Estimated by a model fitted to DFT

| Formula | Functional | Remark | Work of separation [J m-2] |
|---|---|---|---|
| P4/nmm LaOBr(001) on C2/c Ba2ZnO3(001) | ML-predicted r2SCAN+rVV10 | - | 0.32 |
| Pnnm PtGe2(010) on Im-3m Ta(100) | ML-predicted r2SCAN+rVV10 | - | 3.77 |
| Pm-3m LaZn (110) with a Pm-3m RuAl (100) overlayer | ML-predicted r2SCAN+rVV10 | - | 4.29 |
| Ibam SiS2(010) on I-4 Cu2ZnSnS4(001) | ML-predicted r2SCAN+rVV10 | - | 0.4 |
| P4/mmm CoPt (001) with a Fm-3m Al (100) overlayer | ML-predicted r2SCAN+rVV10 | - | 5.04 |
| Pm-3m LaPd3(110) on P42/nmc HfO2(100) | ML-predicted r2SCAN+rVV10 | this method failed a lab check: work of separation | 1.46 |
| C2/c LiTa3O8 (110) with a Fd-3m Mg2GeO4 (110) overlayer | ML-predicted r2SCAN+rVV10 | - | 0.89 |
| R-3m Sr2NI (0001) with a Fm-3m Cs2PtCl6 (111) overlayer | ML-predicted r2SCAN+rVV10 | - | 0.14 |